Formula; Method; Interface dipole [eV]
SiC(100) [F-43m]/KMnF3(100) interface; ML-r2SCAN+rVV10; 2.4